A dilute Mn impurity in bcc tungsten was studied in ML-r2SCAN, where its heat of solution from its element equals 0.63 eV.